Within ML-r²SCAN, amorphous B61P26Fe13 oxide (remark: a learned potential made the glass) is found to have a static dielectric constant of 4.7.
Within ML-r²SCAN, a-Hf$_{0.53}$Ti$_{0.28}$Ge$_{0.19}$O$_{2}$ (remark: a learned potential made the glass) is found to have a static dielectric constant of 18.
a-Ge$_{0.44}$As$_{0.23}$Te$_{0.33}$ was studied in ML-r²SCAN (remark: a learned potential made the glass), where its static dielectric constant equals 27.
amorphous Cu49Hf40W11 oxide was studied in ML-r²SCAN (remark: a learned potential made the glass), where its static dielectric constant equals 17.
a-Ta$_{0.37}$Zr$_{0.33}$Al$_{0.3}$O$_{2.04}$ was studied in ML-r²SCAN (remark: a learned potential made the glass), where its static dielectric constant equals 17.
amorphous Ta67Zr22Si11 oxide was studied in ML-r²SCAN (remark: a learned potential made the glass), where its static dielectric constant equals 17.
melt-quenched amorphous Si0.56W0.18Ti0.17Bi0.09O2.135 was studied in ML-r²SCAN (remark: a learned potential made the glass), where its static dielectric constant equals 7.3.
amorphous Ga32In4S64 was studied in ML-r²SCAN (remark: a learned potential made the glass), where its static dielectric constant equals 10.
amorphous Si65Zr30Ba5 oxynitride with 7% N was studied in ML-r²SCAN (remark: a learned potential made the glass), where its static dielectric constant equals 8.
a-Nb$_{0.49}$Ta$_{0.3}$Zr$_{0.21}$O$_{2.4}$ was studied in ML-r²SCAN (remark: a learned potential made the glass), where its static dielectric constant equals 21.
Within ML-r²SCAN, amorphous Sn48W28Si24 oxide (remark: a learned potential made the glass) is found to have a static dielectric constant of 10.
Within ML-r²SCAN, a-Ga$_{0.29}$Sn$_{0.22}$Sb$_{0.29}$Te$_{0.2}$ (remark: a learned potential made the glass) is found to have a static dielectric constant of 30.